Estimated by a model fitted to DFT

With ML-estimated r2SCAN+rVV10, we obtain for WB₂(0001)/K₂O(111) (remark: this method failed a lab check: work of separation) an ideal work of separation (W_sep) of 0.75 J/m2.
Calculations on ThS₂(011)/Si₂CN₄(100) with ML-estimated r2SCAN+rVV10 yield an ideal work of separation (W_sep) of 0.98 J/m2.
Calculations on TmTl(110)/Ti(10-11) with ML-estimated r2SCAN+rVV10 yield an ideal work of separation (W_sep) of 2.83 J/m2.
With ML-estimated r2SCAN+rVV10, we obtain for AuSn(10-10)/Cu₂CdSiTe₄(001) (remark: this method failed a lab check: work of separation) an ideal work of separation (W_sep) of 0.65 J/m2.
With ML-estimated r2SCAN+rVV10, we obtain for SrZn₂P₂(10-11)/NaInSe₂(10-14) an ideal work of separation (W_sep) of 0.69 J/m2.
With ML-estimated r2SCAN+rVV10, we obtain for P63/mmc Cd(0001) on R-3m SmSI(0001) (remark: this method failed a lab check: work of separation) an ideal work of separation (W_sep) of 0.29 J/m2.
Calculations on Immm V3B4(001) on Pnma LaYO3(001) with ML-estimated r2SCAN+rVV10 (remark: this method failed a lab check: work of separation) yield an ideal work of separation (W_sep) of 2.22 J/m2.
Calculations on YbPd(111)/rhombohedral MoS₂(0001) with ML-estimated r2SCAN+rVV10 (remark: this method failed a lab check: work of separation) yield an ideal work of separation (W_sep) of 1.26 J/m2.
Calculations on YSb(100)/CaCN₂(01-12) with ML-estimated r2SCAN+rVV10 (remark: this method failed a lab check: work of separation) yield an ideal work of separation (W_sep) of 0.46 J/m2.
With ML-estimated r2SCAN+rVV10, we obtain for Nb₃Si₂(100)/AgI(110) (remark: this method failed a lab check: work of separation) an ideal work of separation (W_sep) of 1.8 J/m2.
Calculations on rhombohedral CuAlO₂(01-12)/DyCl₃(010) with ML-estimated r2SCAN+rVV10 yield an ideal work of separation (W_sep) of 0.36 J/m2.
Calculations on CaZnF₄(112)/ThSiO₄(100) with ML-estimated r2SCAN+rVV10 yield an ideal work of separation (W_sep) of 1.49 J/m2.
With ML-estimated r2SCAN+rVV10, we obtain for I-42d AgInS2(110) on F-43m AlAs(110) an ideal work of separation (W_sep) of 1.61 J/m2.
With ML-estimated r2SCAN+rVV10, we obtain for Pm-3m Fe4N(111) on Im-3m W(110) an ideal work of separation (W_sep) of 5.44 J/m2.
Calculations on Cd(10-11)/Sr₄As₂O(101) with ML-estimated r2SCAN+rVV10 (remark: this method failed a lab check: work of separation) yield an ideal work of separation (W_sep) of 1.07 J/m2.
Calculations on NaCl(110)/GaAs(100) with ML-estimated r2SCAN+rVV10 yield an ideal work of separation (W_sep) of 0.5 J/m2.
With ML-estimated r2SCAN+rVV10, we obtain for hexagonal Si₃N₄(10-10)/HfGeTe₄(010) an ideal work of separation (W_sep) of 0.45 J/m2.
Calculations on TaRu(101)/TiO₂(100) (P4₂/mnm) with ML-estimated r2SCAN+rVV10 (remark: this method failed a lab check: work of separation) yield an ideal work of separation (W_sep) of 2.75 J/m2.
With ML-estimated r2SCAN+rVV10, we obtain for PtSn(10-10)/Ta₂GaC(0001) an ideal work of separation (W_sep) of 3.28 J/m2.
Calculations on TmAu(110)/ZrTe₃(10-1) with ML-estimated r2SCAN+rVV10 yield an ideal work of separation (W_sep) of 1.7 J/m2.
Calculations on Fd-3m SrPd2(111) on R-3c GaF3(0001) with ML-estimated r2SCAN+rVV10 (remark: this method failed a lab check: work of separation) yield an ideal work of separation (W_sep) of 1.66 J/m2.
With ML-estimated r2SCAN+rVV10, we obtain for NbAs(001)/PtSn(10-10) an ideal work of separation (W_sep) of 3.08 J/m2.
With ML-estimated r2SCAN+rVV10, we obtain for R-3c AlF3(01-12) on Pnma Ca2GeO4(010) an ideal work of separation (W_sep) of 0.89 J/m2.
Calculations on Al(110)/Pd(110) with ML-estimated r2SCAN+rVV10 yield an ideal work of separation (W_sep) of 5.9 J/m2.
With ML-estimated r2SCAN+rVV10, we obtain for Sn(101)/Ni₃Sn₄(20-1) an ideal work of separation (W_sep) of 1.94 J/m2.
Calculations on TaNi₂(110)/Ta₅B₆(010) with ML-estimated r2SCAN+rVV10 yield an ideal work of separation (W_sep) of 6.12 J/m2.
Calculations on Ni₃Sn₄(100)/LaN(100) with ML-estimated r2SCAN+rVV10 (remark: this method failed a lab check: work of separation) yield an ideal work of separation (W_sep) of 1.84 J/m2.
Calculations on Ta₂C(10-10)/rhombohedral Al₂O₃(01-12) with ML-estimated r2SCAN+rVV10 (remark: this method failed a lab check: work of separation) yield an ideal work of separation (W_sep) of 2.35 J/m2.
Calculations on TiC(100)/FeAl₃Si₂(001) with ML-estimated r2SCAN+rVV10 yield an ideal work of separation (W_sep) of 3.08 J/m2.
Calculations on a Sc(0001)/Al-ended 211 MAX-type Ti₂AlC(0001) stack with ML-estimated r2SCAN+rVV10 (remark: this method has passed no lab check, and failed one on pairs that react) yield a separation work of 2.97 J/m2.
With ML-estimated r2SCAN+rVV10, we obtain for Cmc21 WP2(010) on P4132 Mo3Al2C(100) an ideal work of separation (W_sep) of 2.72 J/m2.
With ML-estimated r2SCAN+rVV10, we obtain for Cmc21 Si2N2O(110) on R-3m MgCN2(01-12) an ideal work of separation (W_sep) of 1.32 J/m2.